Approximate values from a learned model (not calculations)

[ML-r2SCAN] GaGeCN (space group No. 1): predicted energy gap = 2.18 eV
[ML-PBEsol] PbNbMn₉S₁₀ (space group No. 123): predicted energy gap = 0.00 eV